Estimates from a network trained on simulations for real and hypothetical materials:

With ML-DFT (r2SCAN), we obtain for monoclinic Ga3Sc5O12 (Cm) (temperature: 300) an isotopically pure average lattice thermal conductivity at room temperature (r2SCAN, BTE) of 13 W/(m K).
Calculations on Pd3B in contact with Ga2AsSb (110) with ML-r²SCAN with HSE06 band edges (remark: this method failed a lab check) yield an n-type Schottky barrier height of 0.2 eV.
With ML-DFT (r2SCAN), we obtain for Y2W3Ga9 (Cmcm) a K_0 of 136 GPa.
Calculations on the (10-10) surface of hexagonal InF (P63/mmc) with ML-r²SCAN+rVV10 yield a WF of 3.8 eV.
Calculations on the (010) surface of triclinic NiSb2Ge2O4F12 (P-1) (from the bulk band edges) with ML-hybrid DFT (HSE06) yield an E_vac − E_VBM of 10.4 eV.
Calculations on tetragonal Rh2CrCu (I4/mmm) with ML-DFT (r2SCAN) yield a plasma frequency ω_p of 3.9 eV.
With ML-HSE06+SOC, we obtain for a HgxMg1−xTe (x = 0.6875)/HgxCd1−xSe (x = 0.25) heterostructure on a (001) Cd0.375Mg0.625Te substrate (remark: this method failed a lab check) a CBO (Hg0.25Cd0.75Se − Hg0.6875Mg0.3125Te) of -0.4 eV.
With ML-HSE06+SOC, we obtain for an AlxGa1−xAs (x = 0.375)/indium phosphide heterostructure on a (001) InP substrate (remark: this method failed a lab check) a CBO (InP − Al0.375Ga0.625As) of -0.3 eV.